Estimates for ideal, clean interfaces

{"compound": "cubic Laves phase PrMg2(110) on a rhombohedral RbLuS2(10-14) substrate", "method": "ML-r²SCAN+rVV10", "remark": "this method failed a lab check: work of separation", "interfacial work of separation [J/m^2]": 0.82}